| compound | functional | remark | density [g/cm^3] |
|---|---|---|---|
| amorphous silicon hafnium tantalum niobium oxide (Si0.4Hf0.28Ta0.19Nb0.13O2.16) | ML-r2SCAN+rVV10 | a learned potential made the glass | 5.28 |